Estimated by a model fitted to DFT

Within ML-estimated HSE06, the Hf_i defect immediately neighbouring Ba at a site normally held by Hf in monoclinic HfO2 in P21/c (remark: shallow levels aren't counted) is found to have a (-1/-2) level measured from the valence band maximum of 5.24 eV.